Machine-learning estimates, not calculations

ML-estimated HSE06 run on diamond-cubic Ge, (Ti_Ge + O_i) complex finished: pair binding energy for Fermi energy at mid-gap (isolated defects minus complex) = 0.57 eV
surrogate HSE06 run on diamond cubic Si (Fd-3m), Au on Si's site next to Pd on Si's site finished: pair binding energy for (Au_Si–Pd_Si)^{2-} formed from Au_Si^{1-} + Pd_Si^{1-} (isolated defects minus complex) = 1.37 eV
surrogate HSE06 run on sinoite (Si2N2O), (K_Si + Te_N) complex finished: pair binding energy for (K_Si–Te_N)^{2+} formed from K_Si^{1+} + Te_N^{1+} (isolated defects minus complex) = 2.75 eV
ML-predicted HSE06 run on monoclinic HfO2, (Al_Hf + K_i) complex finished: pair binding energy for Fermi energy at mid-gap (isolated defects minus complex) = 1.06 eV
ML-estimated HSE06 run on theta-Al2O3, (I_O + P_O) complex finished: pair binding energy for (I_O–P_O)^{4+} formed from I_O^{1+} + P_O^{3+} (isolated defects minus complex) = -0.34 eV
estimated HSE06 run on bixbyite In2O3, (Ag_In + Va_In) complex finished: pair binding energy for (Ag_In–Va_In)^{2-} formed from Ag_In^{2-} + Va_In^{0} (isolated defects minus complex) = 0.65 eV
ML-estimated HSE06 run on wurtzite AlN, (Ga_N + Sc_Al) complex finished: pair binding energy for (Ga_N–Sc_Al)^{1-} formed from Ga_N^{1-} + Sc_Al^{0} (isolated defects minus complex) = 0.38 eV
ML-predicted HSE06 run on alpha-BeO, (As_Be + Ba_Be) complex finished: pair binding energy for Fermi energy at the conduction band edge (isolated defects minus complex) = -0.32 eV
estimated HSE06 run on monoclinic ZrO2, (As_Zr + Ca_Zr) complex finished: pair binding energy for (As_Zr–Ca_Zr)^{1+} formed from As_Zr^{1+} + Ca_Zr^{0} (isolated defects minus complex) = 0.78 eV
ML-predicted HSE06 run on rutile SnO2 (P42/mnm), C on O's site next to interstitial Mn finished: pair binding energy for (C_O–Mn_i)^{1+} formed from C_O^{1-} + Mn_i^{2+} (isolated defects minus complex) = 2.25 eV
ML-estimated HSE06 run on 4H-SiC (P63mc), S on C's site next to Y on C's site finished: pair binding energy for (S_C–Y_C)^{2+} formed from S_C^{2+} + Y_C^{0} (isolated defects minus complex) = 0.44 eV
estimated HSE06 run on beta-Ga2O3, (Mo_Ga + P_Ga) complex finished: pair binding energy for (Mo_Ga–P_Ga)^{4+} formed from Mo_Ga^{2+} + P_Ga^{2+} (isolated defects minus complex) = -1.11 eV
ML-HSE06 run on hexagonal La2O3, (Ga_La + In_La) complex finished: pair binding energy for neutral defects (isolated defects minus complex) = 0.25 eV
ML-estimated HSE06 run on alpha-quartz SiO2, (Ca_Si + Na_i) complex finished: pair binding energy for (Ca_Si–Na_i)^{2+} formed from Ca_Si^{1+} + Na_i^{1+} (isolated defects minus complex) = 0.18 eV
estimated HSE06 run on diamond (C), (Ag_C + K_i) complex finished: pair binding energy for (Ag_C–K_i)^{2-} formed from Ag_C^{3-} + K_i^{1+} (isolated defects minus complex) = 4.18 eV
ML-HSE06 run on wurtzite GaN, (Li_i + Mn_i) complex finished: pair binding energy for (Li_i–Mn_i)^{4+} formed from Li_i^{1+} + Mn_i^{3+} (isolated defects minus complex) = -1.13 eV
ML-predicted HSE06 run on 2H-WS2, (Re_W + Co_i) complex finished: pair binding energy for neutral defects (isolated defects minus complex) = 0.54 eV
estimated HSE06 run on zinc-blende GaAs (F-43m, cubic), (Be_Ga + In_Ga) complex finished: pair binding energy for (Be_Ga–In_Ga)^{1-} formed from Be_Ga^{1-} + In_Ga^{0} (isolated defects minus complex) = 0.02 eV
ML-estimated HSE06 run on BN (F-43m, cubic), (Ba_B + Va_N) complex finished: pair binding energy for (Ba_B–Va_N)^{2+} formed from Ba_B^{1+} + Va_N^{1+} (isolated defects minus complex) = 4.53 eV
surrogate HSE06 run on anatase TiO2, (S_O + Va_Ti) complex finished: pair binding energy for neutral defects (isolated defects minus complex) = 4.77 eV
surrogate HSE06 run on rutile GeO2, (Li_Ge + Ti_Ge) complex finished: pair binding energy for (Li_Ge–Ti_Ge)^{3-} formed from Li_Ge^{3-} + Ti_Ge^{0} (isolated defects minus complex) = 0.23 eV
ML-estimated HSE06 run on zinc-blende Si0.5Ge0.5 (F-43m, cubic), (Bi_Si + S_Ge) complex, compositionally ordered alloy finished: pair binding energy for neutral defects (isolated defects minus complex) = 1.46 eV
ML-HSE06 run on HfZrO4 (Pc), Hf on Zr's site next to Hf on Zr's site, an ordered alloy finished: pair binding energy for Fermi energy at mid-gap (isolated defects minus complex) = 0.02 eV
ML-HSE06 run on zinc-blende GaP (F-43m), Zn on Ga's site next to interstitial K finished: pair binding energy for (Zn_Ga–K_i)^{0} formed from Zn_Ga^{1-} + K_i^{1+} (isolated defects minus complex) = 0.5 eV
surrogate HSE06 run on rhombohedral LaAlO3, (K_Al + Mg_La) complex finished: pair binding energy for (K_Al–Mg_La)^{1+} formed from K_Al^{2+} + Mg_La^{1-} (isolated defects minus complex) = 1.83 eV
estimated HSE06 run on cubic Sc2O3, (Se_O + Si_O) complex finished: pair binding energy for (Se_O–Si_O)^{4+} formed from Se_O^{0} + Si_O^{4+} (isolated defects minus complex) = 1.28 eV
ML-HSE06 run on InGaZnO4 (P2/m), Fe on In's site next to Zr on Ga's site, an ordered alloy finished: pair binding energy for (Fe_In–Zr_Ga)^{0} formed from Fe_In^{1-} + Zr_Ga^{1+} (isolated defects minus complex) = 0.51 eV